Surrogate-model predictions

Compound; Symmetry; System; Method; Remark; Result
rutile (titanium(IV) oxide); -; complex formed by substitutional C on the O site and N in an interstitial position (C(O)–Nᵢ); ML-estimated HSE06 hybrid DFT; shallow levels aren't counted; transition level below conduction band (+3/+1) 0.77 eV
ZnS (zinc monosulfide); F4̄3m; interstitial Sn diffusion, zinc-blende, charge state +4; estimated r2SCAN meta-GGA; -; migration barrier 1.94 eV
cubic BAs; -; complex formed by a substitutional Al impurity at the B site and a substitutional Zn impurity at the B site; surrogate HSE06 hybrid DFT; shallow levels aren't counted; transition level above valence band (+1/-1) 0.18 eV
InGaZnO₄ (indium gallium zinc oxide); P2/m; complex formed by an O-site vacancy and Fe in an interstitial position (V(O)–Feᵢ), an ordered alloy; ML-HSE06 hybrid DFT; -; binding energy (positive if they attract) (between neutral defects) 0.67 eV
β-Ga2O3; C2/m; Be on Ga's site next to interstitial F; estimated HSE06 hybrid DFT; -; binding energy (positive if they attract) (Be_Ga(-1) + F_i(0) → Be_Ga–F_i(-1)) 0.62 eV
ZrSiO4; I41/amd; Ge on Si's site next to interstitial K; ML-HSE06 hybrid DFT; -; binding energy (positive if they attract) (between neutral defects) 0.95 eV
AlN (aluminium nitride); -; complex formed by substitutional S on the N site and substitutional Si on the N site (S(N)–Si(N)); surrogate HSE06 hybrid DFT; -; binding energy (positive if they attract) (S_N(0) + Si_N(-1) → S_N–Si_N(-1)) 0.26 eV
4H-carborundum; -; complex formed by substitutional Sc on the C site and N in an interstitial position (Sc(C)–Nᵢ); ML-predicted HSE06 hybrid DFT; shallow levels aren't counted; transition level above valence band (+3/+2) 0 eV
sapphire (aluminum(III) oxide); -; complex formed by substitutional Ga on the Al site and Li in an interstitial position (Ga(Al)–Liᵢ); estimated HSE06 hybrid DFT; -; binding energy (positive if they attract) (Fermi level at the conduction band's bottom) 0.93 eV
monoclinic hafnium(IV) oxide; P2₁/c; complex formed by substitutional Nb on the Hf site and substitutional Nb on the Hf site (Nb(Hf)–Nb(Hf)); ML-HSE06 hybrid DFT; -; binding energy (positive if they attract) (Nb_Hf(0) + Nb_Hf(0) → Nb_Hf–Nb_Hf(0)) 0.13 eV
GaAs (gallium monoarsenide); -; complex formed by substitutional Ti on the Ga site and H in an interstitial position (Ti(Ga)–Hᵢ); ML-estimated HSE06 hybrid DFT; shallow levels aren't counted; transition level above valence band (+1/0) 0.39 eV
low quartz (silicon(IV) oxide); -; complex formed by a Si-site vacancy and Na in an interstitial position (V(Si)–Naᵢ); ML-estimated HSE06 hybrid DFT; -; binding energy (positive if they attract) (Fermi level at mid-gap) 3.18 eV